Estimated by a model fitted to DFT

crystal & symmetry & case & functional & energy gain upon S_C(+2) + Ni_i(0) → S_C–Ni_i(+2) [eV] \\
\hline
3C-SiC & F-43m & S_C-Ni_i complex & ML-HSE06 & -0.03 \\